Estimated by a model fitted to DFT

1. trigonal BaMg2Sb2(0001) covered by hexagonal zirconium diboride (0001): surrogate r2SCAN+rVV10 (remark: this method failed a lab check: work of separation) work of separation 1.94 J/m^2